Calculated results with some random noise added

| crystal | system | method | remark | result |
|---|---|---|---|---|
| Hf0.5Zr0.5O2 in hafnia's polar orthorhombic form, with Hf and Zr in alternate (001) planes | Al on Hf's site next to La on Hf's site | approximate HSE06 | the host may rearrange around Al_Hf–La_Hf(+2); the host may rearrange around Al_Hf–La_Hf(+1) | distance of the +2/+1 level below the conduction band 5.14 eV |
| wurtzite ZnO | Cu on Zn's site next to F on O's site | approximate HSE06 | - | distance of the +1/0 level below the conduction band 0.49 eV |